formula; functional; remark; density [g/cm³]
amorphous iron-yttrium-nickel-boron alloy (82 at.% Fe, 7 at.% Y, 5 at.% Ni and 6 at.% B); ML-r2SCAN; a learned potential made the glass; 7.2